# Machine-learning estimates for materials that may not exist (not simulated directly)

[ML-HSE06] Ni4ZnO5 (No. 12), (31-2) slab, from the bulk band edges: ionization potential = 5.68 eV
[ML-HSE06] Hg2CaCl6 (No. 136), (211) slab, from the bulk band edges: ionization potential = 8.15 eV
[ML-HSE06] Cu3NaF7 (No. 15), (10-1) slab, from the bulk band edges: ionization potential = 8.54 eV
[ML-r²SCAN+rVV10] NaSb5Te8 (No. 10), (001) slab, from the bulk band edges: ionization potential = 4.81 eV
[ML-r²SCAN+rVV10] C13H14Br2P2Ba (No. 11), (001) slab, from the bulk band edges: ionization potential = 5.73 eV
[ML-r²SCAN+U] K2ZrNiN6O12 (No. 202), (110) slab, from the bulk band edges: ionization potential = 6.07 eV
[ML-r²SCAN+rVV10] MgCaBaSbP (No. 36), (010) slab, from the bulk band edges: ionization potential = 2.69 eV
[ML-r2SCAN] ordered Ba1.5Sr0.5LuBiO6 (No. 115), (112) slab, from the bulk band edges: ionization potential = 6.03 eV
[ML-HSE06] Y2Ca3Sb4 (No. 62), (100) slab, from the bulk band edges: ionization potential = 3.40 eV
[ML-HSE06] Nd3AgS5 (No. 12), (010) slab, from the bulk band edges (remark: 4f levels left out): ionization potential = 5.26 eV
[ML-r2SCAN] Ga2SbAsSe2 (No. 55), (110) slab, from the bulk band edges: ionization potential = 5.23 eV
[ML-HSE06] PaFeO4 (No. 63), (011) slab, from the bulk band edges: ionization potential = 7.42 eV
[ML-r²SCAN+rVV10] NbCa3P3O (No. 125), (100) slab, from the bulk band edges: ionization potential = 3.84 eV
[ML-r²SCAN+rVV10] Ge2SiSe4 (Pnma), (101) surface, from the bulk band edges: ionization potential = 5.14 eV
[ML-r²SCAN+rVV10] CdZn8Be3P8 (No. 1), (001) slab, from the bulk band edges: ionization potential = 4.65 eV
[ML-r²SCAN+U] Ni3Na3IO8 (No. 166), (01-12) slab, from the bulk band edges: ionization potential = 5.17 eV
[ML-r2SCAN] ZrNiN2 (No. 166), (01-18) slab, from the bulk band edges: ionization potential = 4.17 eV
[ML-r²SCAN+rVV10] C16H12MnV2O4 (No. 2), (010) slab, from the bulk band edges: ionization potential = 4.53 eV
[ML-HSE06] Al7ScO12 (No. 146), (0001) slab, from the bulk band edges: ionization potential = 7.22 eV
[ML-HSE06] CaCdSe2 (P63/mmc), (10-13) surface, from the bulk band edges: ionization potential = 5.53 eV
[ML-r2SCAN] GdCa2NaB6O13 (No. 166), (01-15) slab, from the bulk band edges: ionization potential = 6.69 eV
[ML-r²SCAN+rVV10] Cu4Co2Ti3Ba3S12 (No. 5), (001) slab, from the bulk band edges: ionization potential = 4.74 eV
[ML-HSE06] MgMn2AgBiS6 (Pnma), (010) surface, from the bulk band edges: ionization potential = 5.87 eV
[ML-HSE06] barium yttrium niobate (Ba2YNbO6) (No. 225), (110) slab, from the bulk band edges: ionization potential = 6.61 eV